Estimates for ideal, clean interfaces

## film of CdTe(110) on In4Te3(010)
ML-estimated r²SCAN+rVV10 results
work of separation: 0.3 J m-2

## film of Ti3AlC2(0001) on NdMg2(111)
ML-estimated r²SCAN+rVV10 results
work of separation: 2.84 J m-2

## film of NaLuS2(10-14) on KO(110)
ML-estimated r²SCAN+rVV10 results
work of separation: 0.79 J m-2

## film of CaMg2As2(10-11) on Ca4As2O(101)
ML-estimated r²SCAN+rVV10 results
work of separation: 1.38 J m-2